{"compound": "NiSc2Se", "space_group": "No. 63", "system": "(0 1 0) surface plane", "method": "ML-DFT (r2SCAN)", "surface energy [J/m2]": 0.3}
{"compound": "Pt2Pd", "space_group": "No. 194", "system": "(0001) surface plane", "method": "ML-DFT (r2SCAN)", "surface energy [J/m2]": 1.6}
{"compound": "Pt24Ta11Sc", "space_group": "No. 5", "system": "(2 0 -1) surface plane", "method": "ML-DFT (r2SCAN)", "surface energy [J/m2]": 2.1}
{"compound": "TiHf3Sr4O12", "space_group": "No. 107", "system": "(1 1 0) surface plane", "method": "ML-r2SCAN+rVV10", "surface energy [J/m2]": 1.5}
{"compound": "TbBO3", "space_group": "C2/c", "system": "(010) surface", "method": "ML-r2SCAN+rVV10", "surface energy [J/m2]": 1.3}
{"compound": "HfZr", "space_group": "No. 62", "system": "(0 1 1) surface plane", "method": "ML-DFT (r2SCAN)", "surface energy [J/m2]": 1.9}
{"compound": "Pd4Bi2Ba8Se11S2", "space_group": "No. 139", "system": "(0 0 1) surface plane", "method": "ML-DFT (r2SCAN)", "surface energy [J/m2]": 0.3}
{"compound": "Hf3Zr10Ga3O4", "space_group": "P42/mmc", "system": "(001) surface", "method": "ML-DFT (r2SCAN)", "surface energy [J/m2]": 1.6}
{"compound": "CuPdY", "space_group": "No. 187", "system": "(20-21) surface plane", "method": "ML-DFT (r2SCAN)", "surface energy [J/m2]": 1.2}
{"compound": "Ti2CaN3", "space_group": "No. 164", "system": "(11-22) surface plane", "method": "ML-DFT (r2SCAN)", "surface energy [J/m2]": 1.4}
{"compound": "Ta4MnTe4", "space_group": "No. 8", "system": "(0 0 1) surface plane", "method": "ML-r2SCAN+rVV10", "surface energy [J/m2]": 0.2}
{"compound": "Al3PtSc3Si2", "space_group": "No. 189", "system": "(10-11) surface plane", "method": "ML-DFT (r2SCAN)", "surface energy [J/m2]": 1.5}